Approximate values: calculated results with some random noise added.

Applied to a substitutional fluorine impurity at the oxygen site next to an interstitial hydrogen atom in MgO, approximate DFT-HSE06 gives the metastable transition level above valence band (+1/0) as about 2.62 eV.
The approximate DFT-HSE06 data give the binding energy (positive if they attract) (Fermi level at the conduction band's bottom) for a substitutional antimony impurity next to an interstitial carbon atom in Si as 0.75 eV.
For the InAsSb (Sb fraction 0.0625)–InGaSb (In fraction 0.1875) heterointerface on InAs$_{0.9375}$Sb$_{0.0625}$(001), the hole barrier from the first layer into the second expected from approximate HSE06 + SOC is -0.6 eV.
We report the approximate HSE06 + SOC shift of the electron barrier for silicon contacted by amorphous Pt$_{0.50}$Si$_{0.50}$ (sample 3) with In in place of Si at site 1 of plane 3 (4 neighboring Si atoms) as about 0.04 eV.
For hexagonal WS$_{2}$ (0001) grown on orthorhombic GdScO$_{3}$ (110) (remark: 4f levels left out), the approximate r²SCAN+rVV10 with HSE06 band edges conduction offset (film less substrate) is -4.31 eV.
For tetragonal MgSb$_{2}$O$_{6}$ (100) grown on tetragonal SnO$_{2}$ (100), the approximate r²SCAN+rVV10 work of separation is 2.97 J/m².
For Si on B's site next to a vacancy of B in h-BN (P63/mmc) (remark: Si_B–v_B(-3) may not be converged; Si_B–v_B(-4) may not be converged; at or just beyond a band edge in HSE06), approximate DFT-HSE06 gives the transition level above valence band (-3/-4) as about 5.70 eV.
The shift of the electron barrier for substitutional B on Ge site 3 of plane 3, with 2 Ge and 2 Si nearest neighbors, in sample 1 of an amorphous Ti$_{0.50}$(Si,Ge)0.50 contact to Si$_{0.5}$Ge$_{0.5}$, according to approximate HSE06 (VASP, unrelaxed), is about 0.7 eV.
The approximate DFT-r2SCAN data give the unrelaxed work of separation for the Ir$_{3}$Zr–amorphous ZrO$_{2}$ interface (remark: a learned potential made the glass) as about 3.2 J/m².
Question: For a substitutional boron impurity at the silicon site next to an oxygen-on-nitrogen antisite in sinoite (Si$_{2}$N$_{2}$O), what is the transition level below conduction band (+1/0) in approximate DFT-HSE06? Answer: 6.92 eV.
In this work, the binding energy (positive if they attract) (between neutral defects) for a substitutional nitrogen impurity at the oxygen site next to a substitutional silicon impurity at the aluminum site in rhombohedral LaAlO$_{3}$ (R$\bar{3}$c, No. 167) at the approximate DFT-HSE06 level is 4.23 eV.
With exchange and correlation described by approximate r²SCAN with HSE06 band edges, the hole barrier for the crystalline Ni$_{3}$W–amorphous ZrO$_{2}$ interface, interfacial oxygen 7 nm⁻² (remark: a learned potential made the glass; doubtful) is 2.87 eV.
The approximate r²SCAN+rVV10 number for the unrelaxed work of separation of single-layer antimonene supported on Ru (11$\bar{2}$0) (remark: the sheet didn't stay whole) is about 4.3 J/m².
Approximate PBE0 predicts the transition level above valence band (-3/-4) for a substitutional tungsten impurity at the hafnium site next to a vacancy on the hafnium sublattice in monoclinic HfO$_{2}$ (remark: W_Hf–v_Hf(-4) may not be converged; W_Hf–v_Hf can rearrange into a lower defect) to be 5.0 eV.
Approximate r²SCAN+rVV10 with HSE06 band edges | InSe (0001) [P6$_{3}$/mmc] grown on cubic SnTe (111) | valence offset (film less substrate) | -1.6 eV
Modelling hafnium interstitial migration in 4H-SiC (P6$_{3}$mc, No. 186, net charge 0) (remark: The lowest form's or the saddle's largest moves, in the smaller cell and then in HSE06, add up to over 0.8 Å, so HSE06's value is less sure) with approximate DFT-r2SCAN, one finds that the upper bound on the migration barrier (in all three dimensions) is about 2.49 eV.
Applied to a Σ3(111) CSL boundary in Rh hosting phosphorus in interstitial void no. 1, approximate DFT-r2SCAN gives the segregation energy per defect as about -0.22 eV.
